The ML-estimated formation enthalpy of La$_{3}$Th has a value of 0.10 eV/atom.